Estimated by a model fitted to DFT

When a Be–N defect pair (Be$_{La}$–N$_{i}$) in hexagonal lanthanum sesquioxide (P-3m1) is calculated with surrogate HSE06 hybrid DFT (remark: shallow levels aren't counted), the (+1/0) CTL above the VBM is 2.36 eV.